La8GePo12 in No. 164; ML-r2SCAN+rVV10; compression modulus 35.2 GPa